Neural-network predictions for possibly hypothetical materials

When Fr₂KVF₆ (R3̄m) is calculated with ML-r²SCAN+U shifted to the HSE06 gap, the constringence is 74.
We ran ML-r²SCAN shifted to the HSE06 gap on Zr₂ON₂ (I4/mmm) and found that its constringence is 14.
When Tl₃MgBr₅ (I4/mcm) is calculated with ML-r²SCAN+rVV10 shifted to the HSE06 gap, the constringence is 17.
When Rb2Co(NO2)2Br2 (Imm2) is calculated with ML-r²SCAN shifted to the HSE06 gap, the constringence is 19.
When GeV₂N₄F₂ (Pnma) is calculated with ML-r²SCAN+U shifted to the HSE06 gap, the constringence is 8.
We ran ML-r²SCAN shifted to the HSE06 gap on CsCuAsO4 (R3) and found that its constringence is 26.
We ran ML-r²SCAN+rVV10 shifted to the HSE06 gap on C₅H₁₃IO (P2₁2₁2₁) and found that its constringence is 42.
When aluminium orthoborate (R3̄c) is calculated with ML-r²SCAN shifted to the HSE06 gap, the constringence is 92.
When NpV₂SiAs₂F₁₆ (C2/m) is calculated with ML-r²SCAN+rVV10 shifted to the HSE06 gap, the constringence is 20.
When C₁₈H₁₂Lu₂O₁₄ (P1̄) is calculated with ML-r²SCAN+rVV10 shifted to the HSE06 gap, the constringence is 25.
We ran ML-r²SCAN+U shifted to the HSE06 gap on lithium aluminum hexafluoride (P2₁/c) and found that its constringence is 130.
When C₁₃H₁₆N₂O₂ (Cc) is calculated with ML-r²SCAN+rVV10 shifted to the HSE06 gap, the constringence is 25.
We ran ML-r²SCAN+U shifted to the HSE06 gap on Ca₃CoSi₂O₈ (P2₁/c) and found that its constringence is 59.
When C₁₄H₁₇FO₃S (P2₁) is calculated with ML-r²SCAN+rVV10 shifted to the HSE06 gap, the constringence is 32.
When Na₄Ba₄(C₂O₄)₃F₆ (P1̄) is calculated with ML-r²SCAN shifted to the HSE06 gap, the constringence is 62.
When Ho₂O(CN₂)₂ (C2/c) is calculated with ML-r²SCAN shifted to the HSE06 gap, the constringence is 30.
When C₁₀H₈AgSnN₅O₈ (P1̄) is calculated with ML-r²SCAN+rVV10 shifted to the HSE06 gap, the constringence is 18.
When NaCrF4 (P21/c) is calculated with ML-r²SCAN+U shifted to the HSE06 gap, the constringence is 63.
When C8H20N2O2Sn (P1) is calculated with ML-r²SCAN shifted to the HSE06 gap, the constringence is 45.
We ran ML-r²SCAN shifted to the HSE06 gap on Ba₂CaMg₂Be₄H₁₈ (C2/c) and found that its constringence is 27.
We ran ML-r²SCAN+rVV10 shifted to the HSE06 gap on CsKRb₂Th₂Cl₁₂ (P1̄) and found that its constringence is 43.
We ran ML-r²SCAN shifted to the HSE06 gap on SrMg₃₁O₃₂ (Pm3̄m) and found that its constringence is 65.
We ran ML-r²SCAN shifted to the HSE06 gap on Ag₄PtTiO₆ (C2) and found that its constringence is 10.
We ran ML-r²SCAN+rVV10 shifted to the HSE06 gap on SbPF6 (Pm) and found that its constringence is 41.
We ran ML-r²SCAN shifted to the HSE06 gap with spin–orbit coupling on LiTl₂LaCl₆ (R3) and found that its constringence is 30.
When SrMn₂Ga₄Ge₃N₁₀ (I4̄2d) is calculated with ML-r²SCAN shifted to the HSE06 gap, the constringence is 18.
We ran ML-r²SCAN shifted to the HSE06 gap on Y₂HgTeRu₂O₁₁ (C2/c) and found that its constringence is 8.
When C₂₂H₁₆F₆N₄O₈Se₂U (P1̄) is calculated with ML-r²SCAN+rVV10 shifted to the HSE06 gap, the constringence is 21.
We ran ML-r²SCAN shifted to the HSE06 gap on CaAg2Cl4 (C2/m) and found that its constringence is 33.
When TlScS₂O₈ (P3̄m1) is calculated with ML-r²SCAN shifted to the HSE06 gap, the constringence is 49.
We ran ML-r²SCAN+U shifted to the HSE06 gap on Sr2CrGa5NiO12 (R-3m) and found that its constringence is 41.
We ran ML-r²SCAN shifted to the HSE06 gap on Lu₁₅GaO₂₄ (C2) and found that its constringence is 48.